Surrogate-model predictions

With ML-HSE06, we obtain for selenium in place of one oxygen atom paired with interstitial iron in polar orthorhombic HfO2 (remark: shallow levels aren't counted) an energy of the 0/-2 transition below the conduction band bottom of 0.76 eV.
Calculations on the nearest-neighbour configuration of Be at a site normally held by C and As substituting for C in 3C-SiC with estimated HSE06 yield a binding energy associated with As_C(+1) + Be_C(+1) → As_C–Be_C(+2) of 0.22 eV.